Learned estimates of DFT results for known or invented materials (not calculations).

We ran ML-r²SCAN+rVV10 on amorphous Si–La–Ti–O (19.5 at.% Si, 13.1 at.% La, 2.8 at.% Ti and 64.5 at.% O) (remark: a learned potential made the glass) and found that its formation energy E_f is -3.33 eV atom⁻¹.
When amorphous GaSiAs (atomic ratio Ga:Si:As = 13:8:79) is calculated with an ML model of a learned potential, the volumetric mass density is 4.48 g/cm3.
We ran ML-HSE06 hybrid DFT on MgCrFeCoCu2O8 (P-1) and found that its ε_inf is 6.31.
We ran ML-HSE06 hybrid DFT on amorphous Si–Ti–Sr–O (20.1 at.% Si, 9.5 at.% Ti, 5.6 at.% Sr and 64.8 at.% O) (remark: a learned potential made the glass) and found that its estimated band gap E_g including band-tail states is 4.60 eV.
We ran ML-HSE06 hybrid DFT on AlGaMgO₄ (P4₁22, tetragonal) and found that its estimated band gap is 5.84 eV.
We ran ML-r2SCAN meta-GGA on TiNaOF₃ (Ama2, orthorhombic) and found that its effective mass (holes) is 3.8 m_e.
When La₄O₄SeS₂ (Amm2, orthorhombic) (at 300 K) is calculated with ML-r2SCAN meta-GGA, the lattice contribution to thermal conductivity in the isotopically pure limit is 6.2 W/(m·K).
When Fdd2 Sr3As4(110) on F-43m InSb(110) is calculated with ML-r²SCAN+rVV10 (remark: this method failed a lab check), the separation work is 0.71 J m-2.